Surrogate-model predictions for possibly hypothetical materials:

ML-r2SCAN meta-GGA run on ordered Zr0.5Ti0.5B2 [Immm] finished: lowest principal unscreened plasma frequency = 3.92 eV
ML-r2SCAN+U run on Al2WS3O3 [Pbcn], at 300 K finished: median group velocity of heat-carrying phonons = 2.93 km s⁻¹